# Surrogate-model predictions for known or invented materials (not first-principles results)

## Ag8Sb5As3S16 (#1)
ML-DFT-r2SCAN results
longitudinal e_max: 0.55 C/m²

## SnSe2S3 (#8)
ML-r2SCAN+rVV10 and r2SCAN results
longitudinal e_max: 0.18 C/m²

## CuLu2Co3O8 (#160)
ML-r2SCAN+U and HSE06 results
longitudinal e_max: 0.43 C/m²

## wurtzite-derived Mg2PN3
ML-DFT-r2SCAN results
longitudinal e_max: 2.14 C/m²

## MnTiN2 (#33)
ML-r2SCAN and HSE06 results
longitudinal e_max: 1.33 C/m²

## LuSnPtF11 (#9)
ML-DFT-r2SCAN results
longitudinal e_max: 0.18 C/m²

## Ba2SrCaBe2Bi4 (#9)
ML-r2SCAN+rVV10 and r2SCAN results
longitudinal e_max: 0.43 C/m²

## ZnInGaSeS3 (#1)
ML-DFT-r2SCAN results
longitudinal e_max: 0.28 C/m²

## YN (#186)
ML-DFT-r2SCAN results
longitudinal e_max: 2.24 C/m²

## Ag2ZnSiTe2Se2 (#5)
ML-DFT-r2SCAN results
longitudinal e_max: 0.19 C/m²

## NaZnAs (#186)
ML-r2SCAN+rVV10 and r2SCAN results
longitudinal e_max: 0.41 C/m²

## Ba2OSe (#31)
ML-r2SCAN+rVV10 and r2SCAN results
longitudinal e_max: 0.82 C/m²

## La3YCo4O12 (#6)
ML-r2SCAN+U and HSE06 results
longitudinal e_max: 0.36 C/m²

## RaZnTe2 (#26)
ML-r2SCAN+rVV10 and r2SCAN results
longitudinal e_max: 0.27 C/m²

## La3GaSe6 (#36)
ML-r2SCAN+rVV10 and r2SCAN results
longitudinal e_max: 0.06 C/m²

## B12H22MgO14 (#5)
ML-r2SCAN+rVV10 and r2SCAN results
longitudinal e_max: 0.13 C/m²

## In2O5 (#9)
ML-r2SCAN+rVV10 and r2SCAN results
longitudinal e_max: 1.72 C/m²

## BaGeIrO6 (#149)
ML-DFT-r2SCAN results
longitudinal e_max: 0.22 C/m²

## C3H3MnTlO6 (P213)
ML-r2SCAN+U+rVV10 and HSE06 results
longitudinal e_max: 0.13 C/m²

## BaMg2MoN4 (#31)
ML-DFT-r2SCAN results
longitudinal e_max: 0.57 C/m²

## Mn6V3CrBiTeO21 (Pm)
ML-r2SCAN+U results
longitudinal e_max: 0.70 C/m²

## Mg2NbN3 (#36)
ML-DFT-r2SCAN results
longitudinal e_max: 1.90 C/m²

## Mg4Te3S (#115)
ML-r2SCAN+rVV10 and r2SCAN results
longitudinal e_max: 0.23 C/m²

## Ba4OCl6 (#186)
ML-r2SCAN+rVV10 and r2SCAN results
longitudinal e_max: 0.35 C/m²